Estimated by a model fitted to DFT

Q: What does surrogate r2SCAN+rVV10 give for Pnnm InS(010) on P212121 BaGeO3(001)?
A: The work of separation per unit area is 0.73 J m-2.

Q: What does surrogate r2SCAN+rVV10 give for cubic TlBr(110) with a cubic TaIr3(100) overlayer (remark: this method failed a lab check: work of separation)?
A: The work of separation per unit area is 1.27 J m-2.

Q: What does surrogate r2SCAN+rVV10 give for trigonal SrZn2As2(10-11) with a tetragonal BaNb7O9(001) overlayer (remark: this method failed a lab check: work of separation)?
A: The work of separation per unit area is 1.01 J m-2.

Task: estimate the surrogate r2SCAN+rVV10 result for P63/mmc Ti(10-10) on P4mm BaTiO3(100) (remark: this method failed a lab check: work of separation).
Answer: work of separation per unit area 3.34 J m-2

Q: What does surrogate r2SCAN+rVV10 give for tetragonal FePd(001) with a cubic ZrMo2(100) overlayer?
A: The work of separation per unit area is 4.86 J m-2.

Q: What does surrogate r2SCAN+rVV10 give for orthorhombic ScSi(111) with a tetragonal FeNi(101) overlayer?
A: The work of separation per unit area is 3.26 J m-2.

Task: estimate the surrogate r2SCAN+rVV10 result for tetragonal MgF2(110) with a cubic Fe(110) overlayer (remark: this method failed a lab check: work of separation).
Answer: work of separation per unit area 0.76 J m-2

Q: What does surrogate r2SCAN+rVV10 give for trigonal GeO2(10-11) with a hexagonal Re(0001) overlayer (remark: this method failed a lab check: work of separation)?
A: The work of separation per unit area is 2.76 J m-2.

Task: estimate the surrogate r2SCAN+rVV10 result for C15 ZrW2(100) with a D03 Fe3Si(100) overlayer.
Answer: work of separation per unit area 5.45 J m-2

Q: What does surrogate r2SCAN+rVV10 give for Fm-3m Pt(111) on P-3m1 Ac2O3(0001) (remark: this method failed a lab check: work of separation)?
A: The work of separation per unit area is 2 J m-2.

Task: estimate the surrogate r2SCAN+rVV10 result for cubic VN(100) with an orthorhombic Ag3Sn(001) overlayer.
Answer: work of separation per unit area 1.09 J m-2

Q: What does surrogate r2SCAN+rVV10 give for tetragonal Y2BiO2(103) with a MAX-phase Ti2AlN(0001) overlayer?
A: The work of separation per unit area is 2.69 J m-2.

Q: What does surrogate r2SCAN+rVV10 give for Pm-3m PdCu3(100) on Cmmm Nb5B6(010)?
A: The work of separation per unit area is 3.99 J m-2.

Q: What does surrogate r2SCAN+rVV10 give for Im-3m Cs(110) on P63mc GaN(11-20) (remark: this method failed a lab check: work of separation)?
A: The work of separation per unit area is 0.76 J m-2.

Task: estimate the surrogate r2SCAN+rVV10 result for cubic Na2S(111) with a rock-salt ErAs(100) overlayer (remark: this method failed a lab check: work of separation).
Answer: work of separation per unit area 0.49 J m-2

Q: What does surrogate r2SCAN+rVV10 give for orthorhombic BaPbO3(121) with a cubic VN(100) overlayer (remark: this method failed a lab check: work of separation)?
A: The work of separation per unit area is 3.07 J m-2.